Neural-network predictions for real and hypothetical materials.

We ran ML-r2SCAN+rVV10 on Y2ZrSc2P2S12 (space group P-1) and found that its modulus of rigidity is 21.3 GPa.
When C14H28MnN2O12S2 (space group P-1) is calculated with ML-r2SCAN+rVV10, the conduction-band effective mass is 6.4 m₀.
When Mn9Zn3O16 (space group No. 115) is calculated with ML-r2SCAN+U and HSE06, the optical dielectric constant is 4.61.
When I4/mmm Ba2ZrS4(001) on F-43m CdTe(110) is calculated with ML-r2SCAN+rVV10 with HSE06 band edges, the valence band discontinuity ΔEv (positive if higher in Ba2ZrS4) is -0.71 eV.
We ran ML-r2SCAN on a Sb3Ir electrode on a-ZrO2, with 2 O/nm² at the interface (remark: a learned potential made the glass) and found that its unrelaxed work of separation is 1.31 J/m2.
When Ga2SbO6As (space group No. 1) is calculated with ML-r2SCAN, the ε(0) is 12.0.
We ran ML-r2SCAN on ZnCsFr2F6 (space group No. 225) and found that its heat of formation is -2.58 eV atom⁻¹.
We ran ML-r2SCAN on ZnPdMg (space group No. 63) and found that its plasma frequency is 6.69 eV.
We ran ML-r2SCAN on UOF4 (space group No. 160) (remark: without LO-TO splitting) and found that its top zone-centre optical mode is 904 cm-1.
We ran ML-r2SCAN on NiZn5Mn6 (space group No. 71) and found that its predicted energy gap is 0.00 eV.
We ran ML-r2SCAN on MgGa2TeO6 (space group C2/c) and found that its conduction-band effective mass is 1.24 m₀.
When Mo4W4Mg3 (201) (space group No. 12) is calculated with ML-r2SCAN, the E_surf is 2.14 J/m2.
When interstitial Zn in Ca3Al3SbSi2O14 (space group P321) is calculated with an ML model of the study of a defect (r2SCAN, against HSE06's band edges) (remark: further charges may be stable), the mid-gap defect formation energy in the most favourable chemical-potential limit is 2.43 eV.
When the Ga0.375In0.625P–Al0.625Ga0.375As0.625Sb0.375 heterointerface (substrate: GaAs0.8125P0.1875(001)) is calculated with ML-HSE06 + SOC (remark: this method failed a lab check), the valence band discontinuity ΔEv (positive if higher in In0.625Ga0.375P) is -0.73 eV.
We ran ML-r2SCAN on Tc3Ru on amorphous Al2O3 (remark: a learned potential made the glass) and found that its unrelaxed work of separation is 2.01 J/m2.
When a TiCu2Al contact on O-terminated diamond(001) is calculated with ML-r2SCAN, the interface energy per unit area is -4.33 J/m2.
When C17H13F2NO4 (space group No. 2) is calculated with ML-r2SCAN+rVV10, the effective mass of holes is 11.5 m₀.
We ran ML-r2SCAN+U+rVV10 on Fr3MnO4 (space group Imm2) and found that its predicted energy gap is 2.20 eV.
We ran ML-r2SCAN on Fe2LaGe (0001) (space group No. 194) and found that its E_surf is 1.20 J/m2.
When Th2N2S (space group P-3m1) is calculated with ML-r2SCAN, the ε(0) is 21.2.
We ran an ML model of a dielectric-dependent hybrid + SOC on the Ba0.5Sr0.5Sn0.5Ge0.5O3–Sr0.5Ba0.5TiO3 heterointerface (substrate: PbTiO3(001)) (remark: this method failed a lab check) and found that its valence band discontinuity ΔEv (positive if higher in Ba0.5Sr0.5Sn0.5Ge0.5O3) is -0.54 eV.
We ran ML-r2SCAN on Ga2MoNb2 (111) (space group No. 127) and found that its vacuum work function is 4.40 eV.
When SnNpLi2Cl8 (space group No. 2) is calculated with ML-HSE06, the predicted energy gap is 2.22 eV.
When the SrHfO3–LaGaO3 heterointerface (substrate: SrTiO3(001)) is calculated with an ML model of a dielectric-dependent hybrid + SOC (remark: this method failed a lab check), the valence band discontinuity ΔEv (positive if higher in SrHfO3) is -0.33 eV.
We ran ML-r2SCAN+rVV10 on Na(110) on Y2Si2O7(110) (thortveitite structure) (remark: this method failed a lab check) and found that its interfacial cleavage energy is 0.53 J/m2.
We ran ML-HSE06 on AuBe2Ag3Si2Se8 (space group No. 81) and found that its predicted energy gap is 2.12 eV.
When TlLiO2 (space group No. 62) is calculated with ML-r2SCAN0, the predicted energy gap is 2.63 eV.
When amorphous Se-As-Ga-Ge-S (9 at.% As, 9 at.% Ga, 6 at.% Ge and 6 at.% S, balance Se) is calculated with an ML model of a learned potential, the mass density is 4.12 g/cm^3.
When amorphous SiKON (37.6 at.% Si, 4.2 at.% K, 19.8 at.% O and 38.4 at.% N) is calculated with ML-r2SCAN+rVV10 (remark: a learned potential made the glass), the tensile modulus is 157 GPa.
We ran ML-r2SCAN on amorphous As49La39Mg12 oxide (remark: a learned potential made the glass) and found that its predicted electronic gap counting tail states is 3.83 eV.
We ran ML-r2SCAN on Na2Mg3Co5S10 (space group P63/mmc) and found that its ε(0) is 15.1.
When Ru6Mg5As6 (111) (space group No. 229) is calculated with an ML model of the study of adsorption in HSE06 (starting from r2SCAN's structures), the HSE06 adsorption energy of CO is -2.24 eV.